Surrogate-model predictions

{"formula": "film of rhodium(111) on CaPtO3(010)", "xc": "ML-r2SCAN+rVV10", "remark": "this method failed a lab check: work of separation", "W_sep [J/m2]": 1.43}
{"formula": "film of Hf3Ge(110) on silicon(110)", "xc": "ML-r2SCAN+rVV10", "remark": "this method failed a lab check: work of separation", "W_sep [J/m2]": 3.93}